Estimates, from a fitted model

For each compound: ML-estimated bulk modulus [GPa]; ML-estimated volume per atom [Å³/atom]; ML-estimated thermal conductivity λ [W/(m K)]; ML-estimated formation enthalpy [eV/atom]; ML-estimated highest zone-centre phonon frequency [cm⁻¹]
K3AuBr6: 13, 34.1, 0.50, -1.26, 242
KBa3FeBr3F7: 38, 21.1, 1.34, -3.19, 473
Sc2B: 90, 17.32, 24.5, -0.52, 516
LaFe3O6: 150, 12.35, 4.29, -2.26, 745
V0.97Sb1.6Se0.4: 80, 20.4, 1.99, -0.33, 278
Ca0.63Mg0.987Fe0.01Mn0.002C2.371O6: 90, 10.61, 4.74, -2.15, 1633
Sr3Li3GaCl12: 28, 24.4, 0.84, -2.34, 357
KMnBr3: 17, 29.9, 0.82, -1.57, 213
RbSn2: 21, 37.4, 1.19, -0.27, 171
CsAgS: 17, 31.8, 0.61, -0.83, 274
Sc11Ge10: 100, 19.13, 23.2, -0.92, 272
Hf2N: 190, 15.35, 24.9, -1.39, 514
DyVFe6Se3S7: 66, 18.37, 1.96, -0.80, 426
SnBiIO2: 51, 21.8, 1.02, -1.20, 525
Mo3P6.52Ge0.48: 190, 14.98, 9.6, -0.48, 512
BaNi2S3: 50, 20.2, 1.60, -1.11, 371
ordered Ba0.5Sr1.5Ge: 30, 34.6, 0.79, -0.59, 159
Sr3Yb3InSn12N22: 140, 13.79, 6.0, -0.48, 730
SrScSi4N7: 190, 11.05, 6.4, -1.49, 1041
ScPH2O5: 67, 10.36, 3.95, -2.51, 2889
Be3Al1.98Cr0.02Si6O18: 180, 11.79, 9.9, -3.18, 1207
Ni0.05Zr0.95B2: 230, 10.12, 85, -1.03, 805
EuMnSb2: 39, 27.2, 5.4, -0.71, 177
SeAgSb2: 53, 25.7, 0.79, -0.13, 175